# Predictions of a model fitted to DFT (not simulated directly)

| crystal | space group | case | method | remark | result |
|---|---|---|---|---|---|
| Au3Mn2Ba | P6/mmm | (11-22) slab | ML-r²SCAN | - | work function 3.27 eV |
| Sc5Sn3/GaAs (110) | - | - | ML-r²SCAN | - | interface energy -0.77 J/m² |
| Pb2Zr5B8 | P-6c2 | (11-20) slab | ML-RPBE | - | adsorption energy of C by RPBE 1.66 eV |
| IrMnO6 | C2 | calculated at 300 K | ML-r²SCAN | - | isotopically pure lattice thermal conductivity 13.3 W/(m K) |
| CaB2Se6 | Cmce | phosphorus at the selenium position (PSe) | ML-HSE | further charges may be stable | transition level above valence band (0/-1) 1.14 eV |
| Hf2PdSb3 | P-4m2 | - | ML-r²SCAN | - | plasma frequency 4.08 eV |
| Ti5AuMg4O16 | P1 | - | ML-r²SCAN | - | formation energy -2.83 eV per atom |
| Ta5Si3 (110)/HfS3 (001) | - | - | ML-r2SCAN+rVV10 | this method failed a lab check | work of separation 2.97 J/m² |
| NaKTe | Pnma | europium at the sodium position (EuNa) | ML-r2SCAN+rVV10 with HSE06 band edges | further charges may be stable | transition level above valence band (+1/0) 2.60 eV |
| SrAl2O5H2 | P2/c | - | ML-HSE | - | predicted band gap 6.32 eV |
| NiAl7K15F40 | Amm2 | (102) slab, from the bulk band edges | ML-r²SCAN | - | ionization potential 7.25 eV |
| MnLi2Cl6 | Fm-3m | calculated at 300 K | ML-r2SCAN+U+rVV10 | - | isotopically pure lattice thermal conductivity 1.64 W/(m K) |
| Zr3Al3C5 (0001)/BaPdS2 (110) | - | - | ML-r2SCAN+rVV10 | this method failed a lab check | work of separation 1.76 J/m² |
| YGa2 (10-11) contact to BeO (10-10) | - | - | ML-r2SCAN+rVV10 with HSE06 band edges | this method failed a lab check | electron barrier 4.62 eV |
| Hf2PtMn2 | P4/mbm | - | ML-r²SCAN | - | bulk modulus 126 GPa |
| PbHgRb2 | Cmcm | - | ML-HSE | - | predicted band gap 0.41 eV |
| TiTe4 | P4/ncc | - | ML-r2SCAN+rVV10 | without LO-TO splitting | highest zone-center phonon frequency 252 cm⁻¹ |
| Zn2USr5Cl4O7 | P2_1 | - | ML-r²SCAN | without LO-TO splitting | highest zone-center phonon frequency 629 cm⁻¹ |
| LaTe on Si(110), with segregated Be | - | - | ML-r²SCAN | - | interface energy 0.83 J/m² |
| amorphous In-Ga-Sn-O (cation ratio In:Ga:Sn = 53:27:20) | - | - | ML-r2SCAN+rVV10 | a learned potential made the glass | density 6.46 g/cm³ |
| Fe9CrAs19Te | Pm | (100) slab | ML-RPBE | - | adsorption energy of C by RPBE 3.29 eV |
| CuGaSe2 (110) deposited on rhombohedral Al2O3 (11-23), coincidence cell 2 | - | - | ML-r2SCAN+rVV10 with HSE06 band edges | - | valence offset (film less substrate) 3.17 eV |
| GaAgB4S8 | F-43m | temperature: 300 | ML-r²SCAN | - | mean lattice thermal conductivity with one isotope of each element at 300 K by the Boltzmann equation in r2SCAN 3.8 W/(m K) |
| tetragonal niobium oxide phosphate | - | (P_O + O_P) defect complex, charge: 0 | ML-r²SCAN | - | energy to exchange two nearby atoms 9.46 eV |
| Zn3Mo | Immm | (011) surface | ML-GGA-PBEsol | - | surface energy 1.72 J/m² |
| amorphous germanium zinc oxide (Zn/(Ge+Zn) = 0.05) | - | - | ML-r2SCAN with HSE06's shift | a learned potential made the glass; this method failed a lab check | predicted Tauc gap 4.70 eV |
| VSi4Ge2HO15 | P21/m | - | ML-r2SCAN+rVV10 | - | formation energy -2.51 eV per atom |
| β-Ga0.75Al1.25O3/β-In0.5Al1.5O3, pseudomorphic on β-Al0.5Ga1.5O3(001) | - | - | an ML model of a dielectric-dependent hybrid with spin–orbit coupling | this method failed a lab check | electron barrier from the first layer into the second -0.36 eV |
| BiScO3/AgSb0.5Ta0.5O3, pseudomorphic on KTaO3(001) | - | - | an ML model of a dielectric-dependent hybrid with spin–orbit coupling | this method failed a lab check | hole barrier from the first layer into the second 0.47 eV |
| Ba3P4 (100) deposited on CuAlS2 (101) | - | - | ML-r2SCAN+rVV10 with HSE06 band edges | - | valence offset (film less substrate) 1.06 eV |
| FeSnSbO6 | P-31c | - | ML-r2SCAN+U and HSE06 | - | static dielectric constant 15.3 |
| Hf3ZrO8 | P-1 | Nb on Zr's site | ML-r2SCAN with HSE06 band edges | further charges may be stable | transition level above valence band (+1/0) 3.64 eV |